Estimates, from a fitted model

# ML-estimated bulk modulus K [gigapascals]; ML-estimated coefficient of linear thermal expansion [10⁻⁶/K]; ML-estimated formation enthalpy [eV per atom]; ML-estimated volume per atom [Å³]
Te$_{0.75}$Se$_{0.25}$HgCl$_7$: 12 31.7 -0.59 28.7
CuH0.1Br0.9F: 25 19.8 -1.11 17.64
Re-Ru-Pt-Fe compound ReRuPtFe: 290 8.2 -0.09 13.68
ErSn2C2: 90 9.8 -0.06 17.81
Fe0.666Ni0.444Te (P4/nmm): 40 15.9 -0.21 20.3
iridium carbide (Ir$_3$C$_2$): 330 6.9 0.15 11.54
CuCa(CO3)2: 80 13.3 -1.88 10.84
ZnO$_{0.2}$Te$_{0.8}$: 60 9.4 -0.74 24.1
CoSbP: 140 9.5 -0.33 16.32
iron nickel arsenide (Fe$_{2.02}$Ni$_{0.98}$As) (I$\bar{4}$): 150 13.3 -0.19 12.29
CsLi$_2$ZrNbF$_{12}$: 23 24.1 -3.46 14.33
Ta10Mo7: 220 6.7 -0.16 16.94
Mn3La2O6: 120 12.6 -2.84 13.48
O5Pm2Te: 90 10.1 -2.91 15.49
Si$_{0.95}$Sn$_{0.05}$As: 34 11.1 -0.17 22.8
Cs$_5$P$_2$CrO$_8$F$_2$: 37 21.7 -2.58 19.43
Co-Mn compound Co$_{3.58}$Mn$_{0.42}$: 160 12.4 -0.04 11.47
SrTiGe$_3$O$_9$: 100 3.5 -2.45 13.48
Sc-Al-Co-W compound Sc$_{0.16}$Al$_{0.64}$Co$_{6.32}$W$_{0.88}$ (Pm$\bar{3}$m): 210 10.9 -0.08 11.69
FeGeV: 160 12.4 -0.30 13.13
hafnium niobium silicide (Hf$_{1.94}$Nb$_{0.06}$Si): 140 8.4 -0.78 18.58
Ba-Ru-Sn compound Ba(RuSn$_3$)$_4$: 90 13.0 -0.29 22.6
EuTiPbBrO4: 68 10.0 -2.70 16.48
Y$_2$(CrO$_4$)$_3$ (C2/c): 52 9.1 -2.41 14.77